Machine-learning estimates, not calculations

P-4m2 InGaSb2(100) [zincblende (110)] on R-3m RbNdS2(10-14) by ML-predicted r2SCAN+rVV10 => work of separation (WoS) 0.4 J/m^2
orthorhombic TiGe2 (111) on face-centered cubic Pb (100) by ML-predicted r2SCAN+rVV10 => work of separation (WoS) 0.99 J/m^2
Cu3Au-type NbIr3 (111) on cubic RhSi (100) by ML-predicted r2SCAN+rVV10 => work of separation (WoS) 4.19 J/m^2
trigonal Ti3O (0001) on hexagonal CuS (0001) by ML-predicted r2SCAN+rVV10 => work of separation (WoS) 5.09 J/m^2
Pmn21 Cu2HgSiS4(110) on Pna21 ZnSiN2(100) by ML-predicted r2SCAN+rVV10 => work of separation (WoS) 0.98 J/m^2
C15 PrPt2 (111) on cubic ThN (111) by ML-predicted r2SCAN+rVV10 => work of separation (WoS) 3.12 J/m^2
TiSi2 (010) (Fddd) on cubic PbS (111) by ML-predicted r2SCAN+rVV10 (remark: this method failed a lab check: work of separation) => work of separation (WoS) 1.05 J/m^2
CoSi2 (110)–Y (0001) interface by ML-predicted r2SCAN+rVV10 (remark: this method has passed no lab check, and failed one on pairs that react) => interfacial cleavage energy 3.32 J/m^2